ML estimates for materials that may not exist

ML-r²SCAN predicts that paired Ge-on-Ir and Ir-on-Ge antisites in Ge₂IrSc₃ (P4/mmm, No. 123) (charge: 0) has an energy to exchange two nearby atoms of 0.49 eV.